monolayer HfSe2 on ZrSiS by ML-r2SCAN+rVV10 => work per unit area to rigidly separate the interface 0.27 J/m^2
(3 1 1)-oriented Ge₂AlZn₃ surface (space group P4₃32) by ML-RPBE => ΔE_H (RPBE) -0.03 eV